Surrogate-model predictions for materials that may not exist.

Q: What does ML-r2SCAN+rVV10 give for orthorhombic Sc3AlSe6 (Cmc2_1)?
A: The bulk modulus B is 64 GPa.

Task: estimate the ML-HSE06 result for a Be-on-Al antisite in tetragonal CuBe2AlS4 (I-42m) (remark: further charges may be stable).
Answer: transition level ε(0/−) measured from the VBM 0.43 eV

Q: What does ML-PBEsol give for monoclinic Gd2Be8CoNi11 (P2/c)?
A: The electrical resistivity at 300 K is 23.0 uOhm cm.

Task: estimate the ML-r2SCAN+rVV10 result for monoclinic RuAuSb6 (C2/m).
Answer: ΔHf -0.11 eV atom⁻¹